Surrogate-model predictions (not simulated directly):

| formula | space group | method | result |
|---|---|---|---|
| Sr2CaO2I2 | C2/m | ML-HSEsol | electronic permittivity 3.60 |
| Fr3AsO4 | Pnma | ML-HSE06 | electronic permittivity 2.83 |
| Ag2HgSiS4 | I-42m | ML-HSE06 | electronic permittivity 6.13 |
| Ra3CdSi4O12 | Im-3m | ML-HSE06 | electronic permittivity 3.08 |
| ScCaBrCl4 | Pnma | ML-HSEsol | electronic permittivity 2.99 |
| Na2Zn2In2SiSb2Te10 | Cm | ML-r²SCAN | electronic permittivity by r2SCAN 11.7 |
| AgMnGaTe3 | Cm | ML-r2SCAN+rVV10 and PBEsol+U | electronic permittivity 10.1 |
| Mg4B2S6O25 | P-3 | ML-r2SCANh | electronic permittivity 2.37 |
| AlNb8B7O32 | I-42m | ML-HSE06 | electronic permittivity 4.81 |
| In2SiSnSe7 | C2/m | ML-HSE06 | electronic permittivity 7.47 |
| Ba3CaO4 | Amm2 | ML-PBE0 | electronic permittivity 3.57 |
| Tl2PbBiIn3S8 | C2/m | ML-r²SCAN | electronic permittivity 9.6 |
| KRa7Fe2Ti3Nb3O24 | R3m | ML-PBEsol+U | electronic permittivity 6.26 |
| ScO(NO3) | Pcca | ML-HSE06 | electronic permittivity 3.11 |
| Sc2BeAl2NiTe4S4 | P-1 | ML-r²SCAN | electronic permittivity by r2SCAN 7.99 |
| RaTiOF4 | Pbcn | ML-HSE06 | electronic permittivity 2.81 |